Surrogate-model predictions

Calculations on one Ge atom in place of a host Si atom and Pd on the Si sublattice side by side in silicon with ML-HSE06 yield a binding energy (positive if they attract) (between neutral defects) of 0.1 eV.
With ML-HSE06, we obtain for Mg on In's site next to interstitial F in zinc-blende InP an energy lowering upon pairing, Mg_In(-1) + F_i(-1) → Mg_In–F_i(-2) of -0.13 eV.
With ML-HSE06, we obtain for Mg on Zn's site next to Mn on Zn's site in sphalerite (ZnS) a binding energy of the pair in charge state 0 of 0.09 eV.
With ML-HSE06, we obtain for a H interstitial next to an extra, interstitial H atom in zinc-blende GaAs a binding energy (Fermi level at the valence band's top) of 0.08 eV.
With ML-predicted HSE06, we obtain for the nearest-neighbour configuration of the Co_i defect and Te occupying one C site in 4H-SiC [P63mc] a binding energy for Te_C(0) + Co_i(+1) → Te_C–Co_i(+1) of 0.75 eV.
With surrogate HSE06, we obtain for a complex of an O_N substitution and a titanium atom occupying a silicon site in sinoite (Si2N2O) a binding energy (positive if they attract) (O_N(+1) + Ti_Si(0) → O_N–Ti_Si(+1)) of 0.56 eV.
With ML-HSE06, we obtain for the Ge_Si-Sc_Si pair in hafnon, HfSiO4 a binding energy (positive if they attract) (Ge_Si(-2) + Sc_Si(-1) → Ge_Si–Sc_Si(-3)) of -0.4 eV.
With surrogate HSE06, we obtain for a complex of substitutional Sc on the Zn sublattice and a Sn_In substitution in InGaZnO4 [P2/m] (an ordered alloy) a binding energy with the Fermi level at mid-gap of -0.27 eV.
Calculations on the Ta_Sn-C_i pair in rutile SnO2 with ML-estimated HSE06 yield a reaction energy gain for Ta_Sn(+1) + C_i(0) → Ta_Sn–C_i(+1) of 0.54 eV.
With surrogate HSE06, we obtain for the N_S-Sn_Mo complex in bulk 2H-MoS2 a charge-neutral pair binding energy of 0.24 eV.
Calculations on Cl substituting for N in the first coordination shell of Y on the Ga sublattice in wurtzite GaN [P63mc] with ML-predicted HSE06 yield a binding energy (Fermi level at the valence band's top) of 0.13 eV.
Calculations on a single Mg atom replacing Ge with a single S atom replacing Ge as its nearest neighbour in Ge-I with surrogate HSE06 yield an equilibrium binding energy at the conduction band's bottom of 1.21 eV.